crystal & symmetry & method & birefringence \\
\hline
NaGaRh$_{4}$O$_{8}$ & F$\bar{4}$3m & ML-r2SCAN & 0.000 \\
Sr21Ca3Sb8P8 & Pnma & ML-r2SCAN and r2SCAN+rVV10 & 0.043 \\
AlCTe$_{3}$ & R$\bar{3}$ & ML-r2SCAN, of the electrons alone, at long wavelengths & 1.020 \\
SrSmAlHfO6 & R3 & ML-r2SCAN, of the electrons alone, at long wavelengths & 0.031 \\
Ra$_{3}$ZnTiWO$_{9}$ & P3m1 & ML-r2SCANh, of the electrons alone, at long wavelengths & 0.030 \\
Y$_{3}$SbO$_{7}$ & P2$_{1}$/c & ML-HSE06 & 0.025 \\
Ba$_{2}$CoN$_{2}$ & I4/mmm & ML-r2SCAN and HSE06 & 0.257 \\
O$_{8}$H$_{8}$Cl$_{2}$MgN$_{2}$S$_{2}$ & C2/c & ML-HSE06 & 0.054 \\
Ba$_{2}$Sr$_{3}$CaTe$_{6}$ & C2/m & ML-r2SCAN and r2SCAN+rVV10 & 0.008 \\
BaMnZn$_{7}$O$_{9}$ & I222 & ML-r2SCAN & 0.017 \\
Ba$_{2}$CaSc$_{6}$O$_{12}$ & R$\bar{3}$ & ML-r2SCAN & 0.037 \\
Ba$_{6}$Ni$_{5}$O$_{15}$ & R32 & ML-HSE06 & 0.400 \\
tetragonal potassium hexabromotellurate & - & ML-HSE06 & 0.023 \\
Lu$_{4}$Sn$_{3}$O$_{12}$ & P$\bar{1}$ & ML-HSE06 & 0.023 \\
Sr$_{3}$P$_{6}$O$_{6}$N$_{8}$ & P$\bar{3}$ & ML-HSE06 & 0.052 \\
Ta$_{2}$NbB$_{3}$O$_{12}$ & I4$_{1}$/amd & ML-r2SCANh, of the electrons alone, at long wavelengths & 0.046 \\